Surrogate-model predictions for real and hypothetical materials.

Co4Rh4Ir [Immm] by ML-DFT (r2SCAN) => real part ε_1 of the complex permittivity for 633 nm light -19.0
Ba3Ni2Au3 intermetallic [No. 63] by ML-DFT (r2SCAN) => real part ε_1 of the complex permittivity for 633 nm light -1.1
RhAlSn2 intermetallic [No. 123] by ML-DFT (r2SCAN) => real part ε_1 of the complex permittivity for 633 nm light -3.4
barium dysprosium sulfide (Ba5Dy3S8) [No. 123] by ML-r²SCAN+rVV10 => real part ε_1 of the complex permittivity for 633 nm light 1.3
La3SrBi [Pm-3m] by ML-r²SCAN+rVV10 => real part ε_1 of the complex permittivity for 633 nm light -5.8
Mn2Ag7Al3 [P2/m] by ML-DFT (r2SCAN) => real part ε_1 of the complex permittivity for 633 nm light -9.4
calcium sodium antimonide (Ca6Na5Sb) [No. 71] by ML-DFT (r2SCAN) => real part ε_1 of the complex permittivity for 633 nm light -6.4
Ni2PdPt intermetallic [No. 123] by ML-DFT (r2SCAN) => real part ε_1 of the complex permittivity for 633 nm light -16.4